Q: What does ML-RPBE give for the (001) surface of La2Rh3CuP4 (P-4m2)?
A: The ΔE_O (RPBE) is -1.01 eV.